# A fitted model's guesses for possibly hypothetical materials (not calculations)

Task: estimate the ML-DFT-r2SCAN result for a RuRh/amorphous HfO<sub>2</sub> gate stack (remark: a learned potential made the glass; this method failed a lab check).
Answer: WF_eff 4.53 eV

Task: estimate the ML-DFT-r2SCAN result for amorphous FeYB (atomic ratio Fe:Y:B = 82:10:8) (remark: a learned potential made the glass).
Answer: energy of formation 0.10 eV/atom

Task: estimate the ML-DFT-r2SCAN result for hexagonal Mg<sub>3</sub>NiIn<sub>3</sub>Ge<sub>2</sub> [P-62m].
Answer: incompressibility 68 GPa

Task: estimate the ML-DFT-r2SCAN result for Va<sub>Sc</sub><sup>0</sup> in monoclinic Sc<sub>2</sub>Cr<sub>2</sub>C<sub>3</sub> [C2/m] (at the Sc-rich extreme).
Answer: ΔE<sub>f</sub> 4.72 eV

Task: estimate the ML-r2SCAN with hybrid band edges result for amorphous Si0.8Hf0.2O2 on InP (remark: a learned potential made the glass; this method failed a lab check).
Answer: conduction-edge offset (Si<sub>0.8</sub>Hf<sub>0.2</sub>O<sub>2</sub> minus InP) 4.19 eV

Task: estimate the ML-HSE06 + SOC result for the interface of In<sub>0.5625</sub>Al<sub>0.4375</sub>As<sub>0.4375</sub>P<sub>0.5625</sub> with InAlP (In fraction 0.125) on a (001) Al<sub>0.6875</sub>Ga<sub>0.3125</sub>P substrate (remark: this method failed a lab check).
Answer: ΔE<sub>c</sub> (In<sub>0.125</sub>Al<sub>0.875</sub>P relative to In<sub>0.5625</sub>Al<sub>0.4375</sub>As<sub>0.4375</sub>P<sub>0.5625</sub>) -0.13 eV

Task: estimate the ML-r2SCAN+rVV10 with HSE06 band edges result for the AlNbO<sub>4</sub>(110)/BiAlO<sub>3</sub>(11-20) interface.
Answer: ΔE<sub>v</sub> (AlNbO<sub>4</sub> relative to BiAlO<sub>3</sub>) -0.65 eV

Task: estimate the ML-r2SCAN+rVV10 result for rhombohedral GeSb<sub>2</sub>Te<sub>4</sub> [R3m] (at a temperature of 300 K).
Answer: κ<sub>L</sub> (isotopically pure) 1.44 W/m·K

Task: estimate the ML-DFT-r2SCAN result for La2Re [Pnma].
Answer: incompressibility 51.5 GPa

Q: What does ML-r2SCAN+rVV10 give for tetragonal Ca<sub>2</sub>SnAs<sub>2</sub> [P4/mbm]?
A: The estimated bandgap energy is 0.00 eV.

Task: estimate the ML-DFT-r2SCAN result for orthorhombic La<sub>2</sub>Ir<sub>2</sub>O<sub>7</sub> [Cmme].
Answer: average lattice thermal conductivity κ<sub>L</sub> at 300 K without isotope scattering (Boltzmann transport equation, r2SCAN) 7.3 W/m·K

Task: estimate the ML-DFT-r2SCAN result for Va<sub>Tb</sub><sup>0</sup> in orthorhombic TbIrSi<sub>4</sub> [Pbam] (at the Tb-rich extreme).
Answer: ΔE<sub>f</sub> 3.93 eV

Task: estimate the ML-DFT-r2SCAN result for trigonal LaAl<sub>2</sub>S<sub>5</sub> [P-3m1].
Answer: average lattice thermal conductivity κ<sub>L</sub> at 300 K without isotope scattering (Boltzmann transport equation, r2SCAN) 3.8 W/m·K

Q: What does ML-DFT-r2SCAN give for Va<sub>N</sub><sup>0</sup> in hexagonal Ti<sub>3</sub>TaN<sub>4</sub> [P-6m2] (at the N-rich extreme)?
A: The ΔE<sub>f</sub> is 2.72 eV.

Q: What does ML-r2SCAN+rVV10 give for Pd<sub>16</sub>S<sub>7</sub>(110) covered by hexagonal CdSe(10-10) (remark: this method failed a lab check)?
A: The interface separation energy is 1.41 J/m^2.

Q: What does ML-r2SCAN+rVV10 with HSE06 band edges give for the CrSBr(001)/orthorhombic SrZrO<sub>3</sub>(010) interface?
A: The ΔE<sub>v</sub> (CrSBr relative to SrZrO<sub>3</sub>) is -0.29 eV.

Task: estimate the ML-DFT-r2SCAN result for the (10-11) facet of trigonal SrZn<sub>2</sub>P<sub>2</sub> [P-3m1].
Answer: surface formation energy 0.47 J/m^2

Q: What does ML-r2SCAN with hybrid band edges give for amorphous AlPS<sub>4</sub> deposited on 4H-SiC (remark: a learned potential made the glass; this method failed a lab check)?
A: The conduction-edge offset (AlPS<sub>4</sub> minus 4H-SiC) is 1.61 eV.

Task: estimate the ML-DD-RSH-CAM result for Va<sub>N</sub> in monoclinic Al<sub>2</sub>InGa<sub>2</sub>As<sub>4</sub>N [Cc] (remark: further charges may be stable).
Answer: acceptor level (0/-) above E<sub>v</sub> 1.20 eV

Task: estimate the ML-r2SCAN with HSE06 band edges result for PdBi2 on α-Ga2O3(0001) (remark: this method failed a lab check).
Answer: Schottky barrier to the conduction band 1.52 eV

Task: estimate the ML-r2SCAN+rVV10 with HSE06 band edges result for Ru<sub>Sb</sub> in cubic ordered AlSb<sub>0.25</sub>As<sub>0.75</sub> [P-43m] (defect formation energy minimized over growth conditions) (remark: further charges may be stable).
Answer: formation energy with the Fermi level at midgap 2.15 eV

Task: estimate the ML-DFT-r2SCAN result for the Ti<sub>5</sub>Sn<sub>3</sub>–GaN(000-1) interface.
Answer: interface energy per unit area -0.13 J/m^2

Task: estimate the ML-DFT-r2SCAN result for triclinic Zn<sub>3</sub>Cu<sub>3</sub>SiGe<sub>3</sub>O<sub>14</sub> [P-1].
Answer: incompressibility 96 GPa

Task: estimate the ML-DFT-r2SCAN result for CuP3O8 [C2/m].
Answer: estimated bandgap energy 2.60 eV

Q: What does ML-r2SCAN+rVV10 give for amorphous Ti<sub>28.6</sub>Al<sub>4.8</sub>Sr<sub>1</sub>O<sub>65.5</sub> (remark: a learned potential made the glass)?
A: The density is 3.86 g/cm³.

Task: estimate the ML-r2SCAN+rVV10 result for amorphous Ga<sub>31.6</sub>Bi<sub>8.4</sub>O<sub>60</sub> (remark: a learned potential made the glass).
Answer: density 6.05 g/cm³

Task: estimate the ML-DFT-r2SCAN result for the (11-23) surface of CaAs2O6 [R3].
Answer: VBM depth below vacuum 7.21 eV

Q: What does ML-DFT-r2SCAN give for Cs3Li31Mn2Cl16O11 [P4mm]?
A: The modulus of rigidity (G) is 24.3 GPa.

Task: estimate the ML-DFT-r2SCAN result for Ba4ZrTe6 [R-3c].
Answer: r2SCAN electronic dielectric constant 7.56

Q: What does ML-HSE06 + SOC give for the interface of GaSb with In<sub>0.5</sub>Al<sub>0.5</sub>As<sub>0.25</sub>P<sub>0.75</sub> on a (110) CdS<sub>0.125</sub>Se<sub>0.875</sub> substrate (remark: this method failed a lab check)?
A: The ΔE<sub>c</sub> (In<sub>0.5</sub>Al<sub>0.5</sub>As<sub>0.25</sub>P<sub>0.75</sub> relative to GaSb) is -0.31 eV.

Task: estimate the ML-DFT-r2SCAN result for the (001) facet of tetragonal CsTl<sub>2</sub>ZnF<sub>5</sub> [I4/mcm].
Answer: surface formation energy 0.17 J/m^2

Task: estimate the ML-DFT-r2SCAN result for monoclinic La<sub>2</sub>PdSn<sub>4</sub> [Pm].
Answer: estimated bandgap energy 0.00 eV